{"formula": "1L Bi2Se3 on an Ag(110) electrode", "xc": "ML-r2SCAN+rVV10", "unrelaxed work of adhesion [J m-2]": 0.84}